Gd2ZnSe4 in C2/m, (001) surface; ML-DFT (r2SCAN); γ_surf: 0.31 J m-2
ZnPt3Ga2 intermetallic in P4/mmm, #123, (103) surface plane; ML-DFT (r2SCAN); γ_surf: 1.08 J m-2
MnNiF6 in R-3, (0001) surface; ML-r2SCAN+U; γ_surf: 0.70 J m-2
K6Na2P4PdZn3 in Cmmm, #65, (010) surface plane; ML-r2SCAN+rVV10; γ_surf: 0.28 J m-2
Cr3PdAl3Mg2 intermetallic in P-62m, #189, (10-12) surface plane; ML-DFT (PBEsol); γ_surf: 1.53 J m-2
La5Cu2Hg10Pd3 intermetallic in Cmcm, #63, (130) surface plane; ML-r2SCAN+rVV10; γ_surf: 1.08 J m-2
Ba2CaHf3KO12Ta in P1, #1, (001) surface plane; ML-DFT (r2SCAN); γ_surf: 1.13 J m-2
Mo2ZnC in P63/mmc, (10-11) surface; ML-DFT (r2SCAN); γ_surf: 2.18 J m-2